Machine-learning estimates, not calculations

{"compound": "silicon", "system": "interstitial Co next to interstitial Li", "method": "surrogate HSE06", "remark": "shallow levels aren't counted", "thermodynamic charge transition level (+1/0) from the valence band [eV]": 1}